Calculated results with some random noise added

compound & symmetry & case & method & remark & result \\
\hline
rutile GeO2 & - & N–N complex (N_O–N_O) & approximate hybrid DFT (HSE06) & - & pair binding energy (energy released on pairing) for Fermi level in the middle of the gap 0.01 eV \\
Si-I & - & C–Li complex (C_Si–Li_i) & approximate hybrid DFT (HSE06) & - & pair binding energy (energy released on pairing) for neutral pair from neutral constituents -0.69 eV \\
4H-SiC & P63mc & Cl on C's site next to P on Si's site & approximate hybrid DFT (HSE06) & Cl_C–P_Si(+4) may not be converged & pair binding energy (energy released on pairing) for Cl_C[3+] + P_Si[+] -> (Cl_C–P_Si)[4+] -2.12 eV \\
hexagonal La2O3 & P-3m1 & Al on La's site next to Al on La's site & approximate hybrid DFT (HSE06) & - & pair binding energy (energy released on pairing) for Al_La[0] + Al_La[0] -> (Al_La–Al_La)[0] 0.56 eV \\
monoclinic ZrO2 & - & In hopping between interstitial positions, charge state +3 & approximate hybrid DFT (HSE06) & - & migration barrier in the (-1 0 2) plane 2.06 eV \\
quartz (SiO2) & P3221, #154 & Sn–Li complex (Sn_Si–Li_i) & approximate hybrid DFT (HSE06) & - & pair binding energy (energy released on pairing) for Fermi level in the middle of the gap 0.23 eV \\
β-Ga2O3 & - & N–Li complex (N_O–Li_i) & approximate hybrid DFT (HSE06) & - & pair binding energy (energy released on pairing) for N_O[+] + Li_i[+] -> (N_O–Li_i)[2+] -0.31 eV \\
2H-WSe2 & - & O–vacancy complex (O_Se–Vac_W) & approximate hybrid DFT (HSE06) & - & pair binding energy (energy released on pairing) for O_Se[0] + Vac_W[0] -> (O_Se–Vac_W)[0] 0.62 eV \\
cubic ZnS & - & sulfur–zinc divacancy (Vac_S–Vac_Zn) & approximate hybrid DFT (HSE06) & the host may rearrange around v_S–v_Zn(+2); the host may rearrange around v_Zn(+1) & pair binding energy (energy released on pairing) for Fermi level at the valence band maximum 0.77 eV \\
HfSiO4 & I41/amd & Al on Si's site next to P on Si's site & approximate hybrid DFT (HSE06) & - & pair binding energy (energy released on pairing) for neutral pair from neutral constituents 6.31 eV \\
β-Si3N4 & - & Si–Ti complex (Si_N–Ti_Si) & approximate hybrid DFT (HSE06) & some electrons of Si_N–Ti_Si(-3) may be the host's own & trap level E_t − E_v (2-/3-) 5.99 eV \\
α-Al2O3 & R-3c, #167 & Zn–Zn complex (Zn_Al–Zn_Al) & approximate hybrid DFT (HSE06) & - & trap level E_t − E_v (0/-) 1.03 eV \\
monoclinic HfO2 & P21/c, #14 & S–Y complex (S_O–Y_Hf) & approximate hybrid DFT (HSE06) & S_O–Y_Hf(+7) may not be converged; S_O(+8) may not be converged; the host may rearrange around Y_Hf(+1); a level of S_O–Y_Hf may be missing & pair binding energy (energy released on pairing) for Fermi level at the host's own trapped hole's level 0.67 eV \\
wurtzite GaN & P63mc & O on N's site next to interstitial H & approximate hybrid DFT (HSE06) & - & pair binding energy (energy released on pairing) for neutral pair from neutral constituents 2.27 eV \\
zinc-blende GaAs & - & Si–Zn complex (Si_As–Zn_Ga) & approximate hybrid DFT (HSE06) & - & trap level E_t − E_v (0/-) 0.07 eV \\
sinoite (Si2N2O) & - & P–P complex (P_Si–P_Si) & approximate hybrid DFT (HSE06) & some electrons of P_Si–P_Si(-4) may be the host's own; P_Si–P_Si(-4) may not be converged; some electrons of P_Si(-3) may be the host's own & pair binding energy (energy released on pairing) for P_Si[3-] + P_Si[-] -> (P_Si–P_Si)[4-] -0.34 eV \\
zinc-blende InP & F-43m & S on P's site next to Zn on In's site & approximate hybrid DFT (HSE06) & - & pair binding energy (energy released on pairing) for neutral pair from neutral constituents 1.82 eV \\
cubic Sc2O3 & - & F–vacancy complex (F_O–Vac_Sc) & approximate hybrid DFT (HSE06) & - & pair binding energy (energy released on pairing) for Fermi level at the conduction band minimum 0.6 eV \\
rhombohedral LaAlO3 & - & Au hopping between interstitial positions, charge state +3 & approximate DFT (r2SCAN) & - & three-dimensional migration energy 3.3 eV \\
HfZrO4 & Pc & W on Hf's site next to a vacancy of Hf, an ordered alloy & approximate hybrid DFT (HSE06) & the host may rearrange around W_Hf–v_Hf(+1); W_Hf–v_Hf can rearrange into a lower defect; the host may rearrange around v_Hf(-1); v_Hf can rearrange into a lower defect; a level of W_Hf–v_Hf may be missing & pair binding energy (energy released on pairing) for W_Hf[2+] + Vac_Hf[-] -> (W_Hf–Vac_Hf)[+] 0.85 eV \\
wurtzite ZnO & - & diffusion of the In_Zn-Vac_Zn complex, charge state -1 & approximate hybrid DFT (HSE06) & - & migration barrier in the (0 0 1) plane 1.27 eV \\
bulk 2H-WS2 & - & Ga hopping between interstitial positions, charge state +1 & approximate DFT (r2SCAN) & r2SCAN's barrier changed by -0.15 eV from the smaller supercell to the larger, so it may not be converged in the cell's size & migration barrier in the (0 0 1) plane 1.28 eV \\
hexagonal BN & - & O–vacancy complex (O_N–Vac_B) & approximate hybrid DFT (HSE06) & v_B can rearrange into a lower defect & pair binding energy (energy released on pairing) for neutral pair from neutral constituents 6.27 eV \\
MgO & Fm-3m & Ga on Mg's site next to a vacancy of O & approximate hybrid DFT (HSE06) & - & trap level E_t − E_v (2+/+) 2.91 eV \\
wurtzite AlN & - & Si–vacancy complex (Si_Al–Vac_N) & approximate hybrid DFT (HSE06) & Si_Al–v_N(-4) may not be converged & trap level E_t − E_v (3-/4-) 5.39 eV \\
zircon-type ZrSiO4 & - & La–N complex (La_Zr–N_O) & approximate hybrid DFT (HSE06) & La_Zr–N_O(+4) may not be converged; La_Zr–N_O(+3) may not be converged; the host may rearrange around La_Zr–N_O(+3); the host may rearrange around La_Zr–N_O(+4) & trap level E_t − E_v (4+/3+) 0.52 eV \\
bixbyite In2O3 & Ia-3 & C on O's site next to Si on In's site & approximate hybrid DFT (HSE06) & C_O–Si_In(+4) has rearranged away from the named sites; C_O–Si_In(+3) has rearranged away from the named sites & trap level E_t − E_v (4+/3+) 2.14 eV \\
tetragonal SrTiO3 & I4/mcm & F on O's site next to a vacancy of Ti & approximate hybrid DFT (HSE06) & sensitive to the host's soft mode; the perfect host can distort, which the reference lacks; the host may rearrange around F_O–v_Ti(0); F_O–v_Ti can rearrange into a lower defect; the host may rearrange around v_Ti(0); v_Ti can rearrange into a lower defect & pair binding energy (energy released on pairing) for neutral pair from neutral constituents 2.43 eV \\
cubic CaF2 & Fm-3m, #225 & O–vacancy complex (O_F–Vac_Ca) & approximate hybrid DFT (HSE06) & O_F–v_Ca(+1) can rearrange into a lower defect; the host may rearrange around O_F–v_Ca(+1); O_F–v_Ca can rearrange into a lower defect & trap level E_t − E_v (2+/+) 0.74 eV \\
monoclinic InGaZnO4 & P2/m, #10 & Si–F complex (Si_Ga–F_i), ordered alloy phase & approximate hybrid DFT (HSE06) & Si_Ga–F_i(+2) can rearrange into a lower defect; Si_Ga–F_i can rearrange into a lower defect; the host may rearrange around Si_Ga–F_i(+2); F_i can rearrange into a lower defect & pair binding energy (energy released on pairing) for Fermi level at the valence band maximum 0 eV \\
rhombohedral LiTaO3 & - & N hopping between interstitial positions, charge state +3 & approximate DFT (r2SCAN) & - & migration barrier in the (0 0 1) plane 0.76 eV \\
tetragonal SnO & - & diffusion of the S_O-Vac_O complex, charge state 0 & approximate hybrid DFT (HSE06) & The lowest form's or the saddle's largest moves, in the smaller cell and then in HSE06, add up to over 0.8 Å, so HSE06's value is less sure & migration barrier in the (0 0 1) plane 1.52 eV \\